These notes report only estimates from a machine-learned model of what the named methods would give, not calculations or measurements. Some random noise has been added.

The ML-estimated r2SCAN functional places the relaxed separation energy per unit area for Au(001) deposited over B at 8.4 atoms per nm² on caesium chloride-type RuSi(110) (remark: not checked against measurements) at about 2.0 J/m2.
Our ML-estimated r2SCAN estimate of the interfacial work of separation (both surfaces relaxed, impurity retained by the one that binds it more strongly) for TiN(001) in contact with CuAl2-type Ni2B(101) across an interface containing 3.8 atoms/nm² of H (remark: not checked against measurements) is about 1.5 J/m2.
Turning to the Nb(110)/scheelite-type LiYF4(101) interface after the addition of 3.3 H atoms per square nanometre (remark: not checked against measurements), the ML-estimated r2SCAN relaxed separation work amounts to 0.3 J/m2.
The relaxed work of adhesion that ML-estimated r2SCAN+rVV10 assigns to a layer of Ag(001) on a substrate of SrMoO3(110) (cubic perovskite structure) with 3.8 H atoms per square nanometre sandwiched between them (remark: this method has passed no lab check, and failed one on pairs that react) is about 0.9 J/m².
The entry for Sn(100) deposited over 1.30 ML of S on Hf-ended HfB2(0001) (aluminium diboride structure) (remark: this method has passed no lab check, and failed one on pairs that react) records the ML-estimated r2SCAN+rVV10 work of separation (relaxed separated slabs minus the joined interface, per unit area, with the impurity on its preferred side) as 0.6 J/m2.
Here the relaxed separation work for Ta(110) in contact with TiN(001) (rock salt structure) across an interface containing H at an areal density of 11.2 nm^-2 (remark: this method has passed no lab check, and failed one on pairs that react) is given by ML-estimated r2SCAN+rVV10 as 1.29 J/m².
Turning to CuAu(101) in contact with calcium hexaboride-type YB6(111) across an interface containing 5.2 atoms of C per square nanometre (remark: not checked against measurements), the ML-estimated r2SCAN work of separation (relaxed, with the impurity staying on whichever surface gives the lower energy) amounts to 1.25 J/m2.
The entry for the V(110)-on-bixbyite-type Y2O3(110) interface carrying O at 0.92 monolayer coverage (remark: this method failed a lab check: a work of adhesion's change between two substrates) records the ML-estimated r2SCAN+rVV10 separation energy per unit area (after relaxation, impurity kept on the side that minimizes the energy) as 1.5 J/m2.
The ML-estimated r2SCAN functional places the interfacial work of separation (both surfaces relaxed, impurity retained by the one that binds it more strongly) for VB(101) (CrB structure) coated with Au(111), with O at a coverage of 1/4 ML at the boundary (remark: not checked against measurements) at about 1.38 J/m².
The ML-estimated r2SCAN+rVV10 work of separation (relaxed separated slabs minus the joined interface, per unit area, with the impurity on its preferred side) for Ag(111) on ZrO2-ended cubic perovskite-type BaZrO3(001) with 0.29 ML of Cl where the two meet (remark: this method failed a lab check: a work of adhesion's change between two substrates) is 0.73 J/m2.
